Surrogate-model predictions.

When Ag on Pb's site in K2Pb(SO4)2 (space group R-3m) is calculated with ML-DD-RSH-CAM (remark: further charges may be stable), the charge-state transition level (1−/0) referenced to the VBM is 2.71 eV.
When interstitial Sb in Ca3Y2Sb4 (space group Pc) is calculated with ML-DFT-HSE06 (remark: further charges may be stable), the charge-state transition level (1−/0) referenced to the VBM is 0.11 eV.